At the ML-r2SCAN+rVV10 level, I4_1/a BaAu2O4(112) deposited on P-4m2 InGaP2(100) [zincblende (110)] (remark: this method failed a lab check) shows an ideal work of separation of 2.53 J/m^2. At the ML-r2SCAN+rVV10 level, P-4m2 AlInAs2(100) [zincblende (110)] on R-3m KNdTe2(10-14) (remark: this method failed a lab check) shows an ideal work of separation of 0.50 J/m^2. According to ML-r2SCAN+rVV10, P6_3mc BeO(10-10) deposited on R-3m MgAl2Se4(0001), lattice match 2 (remark: this method failed a lab check) has an ideal work of separation of 0.31 J/m^2. According to ML-r2SCAN+rVV10, Cmcm YGe3(010) deposited on Fm-3m BaSe(100), lattice match 2 (remark: this method failed a lab check) has an ideal work of separation of 0.80 J/m^2. At the ML-r2SCAN+rVV10 level, P6_3/mmc BaAgP(10-10) deposited on R-3c AlF3(11-20), lattice match 2 (remark: this method failed a lab check) shows an ideal work of separation of 0.53 J/m^2. According to ML-r2SCAN+rVV10, I4/mmm Rb2CaH4(001) deposited on Fm-3m InTe(100) (remark: this method failed a lab check) has an ideal work of separation of 0.32 J/m^2. According to ML-r2SCAN+rVV10, Pbca ZnAs(010) on Fd-3m NdMg2(111) (remark: this method failed a lab check) has an ideal work of separation of 2.19 J/m^2. According to ML-r2SCAN+rVV10, Fm-3m Li2S(111) deposited on Pm-3m BaZrO3(100) (remark: this method failed a lab check) has an ideal work of separation of 1.10 J/m^2. At the ML-r2SCAN+rVV10 level, P6_3/mmc Tb(0001) deposited on Fm-3m BaF2(111) (remark: this method failed a lab check) shows an ideal work of separation of 0.82 J/m^2. At the ML-r2SCAN+rVV10 level, R-3m PdCoO2(01-15) deposited on Pnma SrCaSn(100) (remark: this method failed a lab check) shows an ideal work of separation of 2.59 J/m^2. At the ML-r2SCAN+rVV10 level, P4_2/mnm ZnSb2O6(100) deposited on P6_3/mmc Hf(10-10) (remark: this method failed a lab check) shows an ideal work of separation of 5.77 J/m^2. At the ML-r2SCAN+rVV10 level, I4/mmm WSi2(001) deposited on P4_2/nmc ZrO2(001) (remark: this method failed a lab check) shows an ideal work of separation of 1.82 J/m^2. According to ML-r2SCAN+rVV10, P-3m1 ZrTe2(0001) deposited on R-3m NaErS2(0001) (remark: this method failed a lab check) has an ideal work of separation of 0.31 J/m^2. According to ML-r2SCAN+rVV10, P6_3/mmc NiAs(10-10) deposited on I-42d CuInSe2(101) (remark: this method failed a lab check) has an ideal work of separation of 0.71 J/m^2. At the ML-r2SCAN+rVV10 level, Cmcm Ta3N5(110) deposited on Cmc2_1 Ag2GeS3(110) (remark: this method failed a lab check) shows an ideal work of separation of 1.06 J/m^2. At the ML-r2SCAN+rVV10 level, P4/nmm ThOTe(001) deposited on R-3c TeO3(10-11) (remark: this method failed a lab check) shows an ideal work of separation of 1.68 J/m^2. At the ML-r2SCAN+rVV10 level, Imm2 Cu2GeTe3(101) on Ama2 Sr2GeSe4(100) (remark: this method failed a lab check) shows an ideal work of separation of 0.58 J/m^2. According to ML-r2SCAN+rVV10, I4/mmm In(001) deposited on Pnma LaYO3(100) (remark: this method failed a lab check) has an ideal work of separation of 0.78 J/m^2. At the ML-r2SCAN+rVV10 level, Im-3m Mo(110) deposited on Pmmn Ag3Sn(100) (remark: this method failed a lab check) shows an ideal work of separation of 3.08 J/m^2. According to ML-r2SCAN+rVV10, P63/mmc Co(0001) on R-3m KLaTe2(10-14) (remark: this method failed a lab check) has an ideal work of separation of 1.26 J/m^2. At the ML-r2SCAN+rVV10 level, R-3m Ca2AsI(10-11) deposited on Cmc2_1 K2S3(100) (remark: this method failed a lab check) shows an ideal work of separation of 0.59 J/m^2. At the ML-r2SCAN+rVV10 level, Fm-3m PbS(100) on R-3c RhF3(01-12) (remark: this method failed a lab check) shows an ideal work of separation of 1.15 J/m^2. According to ML-r2SCAN+rVV10, Pnnm FeAs2(010) deposited on C2/m Ga2O3(100), lattice match 2 (remark: this method failed a lab check) has an ideal work of separation of 0.33 J/m^2. At the ML-r2SCAN+rVV10 level, Immm Li2PdO2(001) deposited on R3m GeTe(11-20) (remark: this method failed a lab check) shows an ideal work of separation of 0.41 J/m^2.